# Approximate values from a learned model for possibly hypothetical materials (not calculations)

Crystal, Space group, Functional, Result
C3H3AgN2O3S, P21/c, ML-HSE06 hybrid DFT, estimated band gap 4.57 eV
Co6O11F, C2, ML-r2SCAN+U, plasma frequency 0.80 eV